Surrogate-model predictions

crystal & method & work of separation [J/m²] \\
\hline
Mg3Nb6O11(01-12) deposited on Zn2SnO4(001) [spinel (100)] & ML-estimated r2SCAN+rVV10 & 2.08 \\